Estimates, from a fitted model

ML-estimated band gap [eV]:
Al2BaGeS6: 3.53
Zn0.25Ni0.75O: 3.58
CdBiBr0.03Cl0.97O2: 3.06
LiBr0.8I0.2: 6.53
MgSiAg2S4: 3.27
P4/nmm Na3W0.92S0.08ClO4: 5.00
PbTl4Cl6: 3.25
La1.85Tb0.15O3: 5.30
Sb1.95Cu0.05S3: 1.59
PH8Br5ON2: 3.71
PtNiSr3Se6: 0.80
Cl3KMn0.85Ni0.15: 3.91
Te1.03S0.97Ge: 1.54
Ti0.08Hf0.92Tl2PbSe4: 1.05
Ta3MnO6: 0.72
Yb0.08In1.92Cu2O5: 2.33
ZrS1.8O0.2: 1.90
Cs0.95N0.05P2H5O6: 7.72
Cmcm CdLaKTe3: 2.01
CI3.96Cl0.04: 2.19
Y3WI3O6: 2.54
RbInSn2O6: 3.35
Mo0.11Sn0.89S2: 1.74
PClO: 4.92